Estimates, from a fitted model

# ML-estimated transverse sound speed [km s⁻¹]; ML-estimated volume per atom [Å^3]; ML-estimated tensile modulus [GPa]
orthorhombic Fe2.9Ni0.1C (Pnma, No. 62) is 3.11 9.75 193
Nd2Zn0.5Sr0.5Se2S2O14 is 2.31 14.11 61
rhombohedral CrGeSe3 (R-3, No. 148) is 1.96 22.3 54
BaH4SeO6 is 1.92 12.16 33.9
Nb3PdPt is 2.48 16.54 206
LuNi0.9Co0.1Sb is 2.58 20.0 151
NaGaI4 is 1.15 40.5 14.0
YSbGe is 2.58 23.7 108
Hf0.8V0.2 is 1.78 20.8 103
Zr1.02Nd0.1Ir0.98Sb0.9 is 2.50 20.5 178
Mg2Si0.79Sn0.17Ge0.03N0.01 is 4.35 21.9 101
Tm2Te3 is 1.85 32.7 58
SrSi3Ni6I2O18 is 3.32 11.80 140
HfTi2Ni6W2 is 2.67 13.58 217
Sr2NbSO3 is 3.35 16.46 142
Lu0.7Yb0.3 is 1.37 34.9 39.2
Ga0.224Zr0.896Ir0.98Sb0.9 is 2.47 20.0 173
Fe1.5Mn1.5Ge0.86As0.14 is 2.83 12.69 166
Zr1.12Ir0.98Sb0.891As0.009 is 2.54 20.3 186
MgZnSi2Sb4 is 2.39 28.1 67
Mn4Hf13 is 2.11 19.62 143
DyMo2 is 2.15 19.57 123
TeMo2 is 1.99 19.13 98
CdMnAl4Se8 is 2.14 25.1 52